- monoclinic NaIO4 (sodium periodate) (P21/c): ML-HSE06 hybrid DFT predicted band gap 4.14 eV
- V5As4P6H5O35 (P21): ML-r2SCAN+U hole mass 19.4 m_e
- rhombohedral K2Ga6GeTe3S5 (R3m): ML-r2SCAN+rVV10 electron effective mass 0.248 electron masses
- tetragonal Y2InGe2 (P4/mbm), neutral In vacancy (V_In), In-rich: ML-r2SCAN meta-GGA formation energy 0.57 eV
- orthorhombic ReAl2B4 (Immm), neutral Al vacancy (V_Al), Al-rich: ML-r2SCAN meta-GGA formation energy 0.04 eV
- Sc3CoIr2 (P-3m1), neutral Co vacancy, Co-rich: ML-r2SCAN meta-GGA formation energy 0.66 eV
- triclinic C6H10Br2HgP2S4 (P-1): ML-HSE06 hybrid DFT predicted band gap 3.70 eV
- (1 0 2)-oriented tetragonal Sc5Ni2Ir surface (I4/mcm): ML-r2SCAN meta-GGA work function 3.33 eV
- tetragonal MgY2Te2 (I4/mmm): ML-DFT (PBEsol) shear modulus 27.1 GPa
- (1 0 3)-oriented tetragonal NdBi2As2 surface (I4/mmm): an ML model of the study of adsorption in HSE06+D4 (starting from r2SCAN+rVV10's structures) adsorption energy of S by HSE06+D4 -0.91 eV
- amorphous Ge14Te24Se62: ML-r2SCAN meta-GGA (remark: a learned potential made the glass) static dielectric constant 13.1
- K2Pt8Ge (Amm2): ML-r2SCAN+rVV10 formation energy -0.24 eV per atom
- MgTiO3(0001)–Ti(0001) interface: ML-r2SCAN+rVV10 (remark: this method failed a lab check) work of separation 2.78 J/m²
- orthorhombic CH3LiO3 (lithium formate monohydrate) (Pna21): ML-r2SCAN+rVV10 predicted band gap 5.82 eV
- monoclinic GdMoS5 (P21/c): ML-r2SCAN meta-GGA hole mass 2.90 m_e
- monoclinic YSbO4 (C2/c), neutral O vacancy (V_O), O-rich: ML-r2SCAN meta-GGA formation energy 3.26 eV
- monoclinic C7H8Br3N (P21/c): ML-r2SCAN meta-GGA mean lattice thermal conductivity with one isotope of each element at 300 K by the Boltzmann equation in r2SCAN 0.82 W/(m K)
- rhombohedral Sc2Te2S (R-3m): ML-r2SCAN+rVV10 (remark: without LO-TO splitting) highest zone-center phonon 319 cm⁻¹
- orthorhombic LaThSbSiO4 (Pbcm): ML-HSE06 hybrid DFT predicted band gap 1.43 eV
- Imm2 Cu2GeTe3(010) on I4/mmm La2O2Te(101): ML-r2SCAN+rVV10 (remark: this method failed a lab check) work of separation 0.43 J/m²
- 6H-SiC(0001) covered by Ni2Ga3: ML-r2SCAN with HSE06 band edges (remark: this method failed a lab check) electron barrier 1.06 eV
- cubic Mg15NiSe16 (Im-3m): ML-r2SCANh predicted band gap 2.34 eV
- tetragonal Sr8FeZn5 (I-4): ML-r2SCAN meta-GGA bulk modulus 21.7 GPa
- orthorhombic RhCoGe (Pnma), neutral Ge vacancy (V_Ge), Ge-rich: ML-r2SCAN meta-GGA formation energy 2.25 eV